Estimated by a model fitted to DFT

ML-estimated r2SCAN+rVV10 run on Fddd InOF(101) on Pnma LaInO3(001) finished: work of separation per unit area = 1.9 J/m^2
ML-estimated r2SCAN+rVV10 run on hexagonal Re(0001)/tetragonal YB₄(001) interface finished: work of separation per unit area = 3.8 J/m^2
ML-estimated r2SCAN+rVV10 run on cubic Ni₃Ge(110)/hexagonal GaN(112̄0) interface (remark: this method failed a lab check: work of separation) finished: work of separation per unit area = 2.6 J/m^2
ML-estimated r2SCAN+rVV10 run on monoclinic YNbO₄(010)/trigonal Te(101̄0) interface finished: work of separation per unit area = 0.2 J/m^2
ML-estimated r2SCAN+rVV10 run on Cmcm SrSn(010) on I4/mcm W5Si3(110) finished: work of separation per unit area = 1.4 J/m^2
ML-estimated r2SCAN+rVV10 run on hexagonal Ta₅N₆(0001)/monoclinic La₂Si₂O₇(001) interface (remark: this method failed a lab check: work of separation) finished: work of separation per unit area = 2.2 J/m^2
ML-estimated r2SCAN+rVV10 run on monoclinic ZnWO₄(110)/orthorhombic SrZnO₂(001) interface finished: work of separation per unit area = 2.1 J/m^2
ML-estimated r2SCAN+rVV10 run on cubic LaPd₃(111)/TaN(112̄0) (P6̄m2) interface finished: work of separation per unit area = 3.5 J/m^2
ML-estimated r2SCAN+rVV10 run on AuCu3-type TmIn₃(110)/hexagonal Nd(0001) interface finished: work of separation per unit area = 2 J/m^2
ML-estimated r2SCAN+rVV10 run on rhombohedral LiNbO₃(112̄0)/rhombohedral InF₃(101̄4) interface finished: work of separation per unit area = 1.6 J/m^2
ML-estimated r2SCAN+rVV10 run on Pm-3m Cu3Au(110) on R-3 BaSnF6(10-10) (remark: this method failed a lab check: work of separation) finished: work of separation per unit area = 0.4 J/m^2
ML-estimated r2SCAN+rVV10 run on trigonal Zr₅Te₆(112̄0)/tetragonal NbAs(001) interface finished: work of separation per unit area = 3.2 J/m^2
ML-estimated r2SCAN+rVV10 run on P-3m1 CaCd2Sb2(0001) on F-43m CdS(111)B finished: work of separation per unit area = 0.7 J/m^2
ML-estimated r2SCAN+rVV10 run on F-43m InSb(110) on P-4m2 AlInP2(112) [zincblende (110)] finished: work of separation per unit area = 0.7 J/m^2
ML-estimated r2SCAN+rVV10 run on cubic V₃Sn(100)/cubic ThN(100) interface finished: work of separation per unit area = 2.8 J/m^2
ML-estimated r2SCAN+rVV10 run on cubic CsH(100)/orthorhombic CaSO₄(010) interface finished: work of separation per unit area = 0.3 J/m^2